Estimates for ideal, clean interfaces

{"compound": "orthorhombic Cu3AsS4(010)/rhombohedral RbTbSe2(0001)", "method": "ML-predicted r²SCAN+rVV10", "ideal work of separation [J/m²]": 0.3}
{"compound": "cubic LiH(100)/orthorhombic BaZnF4(010)", "method": "ML-predicted r²SCAN+rVV10", "ideal work of separation [J/m²]": 0.6}
{"compound": "Fm-3m Au(100) on P6/mmm SrAg5(10-10)", "method": "ML-predicted r²SCAN+rVV10", "ideal work of separation [J/m²]": 2.4}
{"compound": "tetragonal Ti5Si4(101)/orthorhombic RuSb2(101)", "method": "ML-predicted r²SCAN+rVV10", "remark": "this method failed a lab check: work of separation", "ideal work of separation [J/m²]": 2.8}